crystal	symmetry	case	method	remark	result
Zr2GeO2	I4/mmm	-	ML-r2SCAN	-	plasma frequency 3.79 eV
CdHgOSe	Pca2₁	-	ML-r2SCAN	-	plasma frequency 0.39 eV
Ag₃PtK₂	R3̄m	(Pt_Ag + Ag_Pt) defect complex, charge: 0	ML-r2SCAN	-	formation energy of a close antisite pair 0.42 eV
amorphous Si₀.₄₈Y₀.₂₈Al₀.₁₃Ca₀.₁₁O₀.₈₆N₀.₅₅	-	-	ML-r2SCAN+rVV10	a learned potential made the glass	density 3.62 g/cc
potassium magnesium hydride (110) covered by tantalum borate (100)	-	-	ML-r2SCAN+rVV10 with HSE06 band edges	-	barrier height for holes going from TaBO₄ to KMgH₃ -1.58 eV
RaCsGeAs₃	F4̄3m	-	ML-r2SCAN+rVV10	without LO-TO splitting	ω_max(Γ) 272 cm^-1
HS₂Br (010)	C222₁	-	ML-r2SCAN+rVV10	-	VBM depth below vacuum 6.22 eV
HgSn₁₃AlLi	R3c	temperature: 300	ML-r2SCAN+rVV10	-	average LTC at 300 K excluding isotope scattering, from r2SCAN Boltzmann transport calculations 0.88 W m-1 K-1
YGeSbTe3Se	Ama2	-	ML-r2SCAN	-	hole effective mass m_h* 0.35 mₑ
Ca₃AsBr₃	Pm3̄m	bromine monovacancy	ML-r2SCAN+rVV10 with HSE06 band edges	further charges may be stable	(+/0) defect level above the top of the valence band 1.71 eV
amorphous Ge13As21S66	-	-	ML-HSE06	a learned potential made the glass	estimated energy gap excluding band tails 2.98 eV
Cu₂SrO₂	I4₁/amd	vacancy-mediated copper self-diffusion, ion charge: 1, path: the easiest	ML-r2SCAN on a learned potential's paths	-	migration barrier E_m 0.68 eV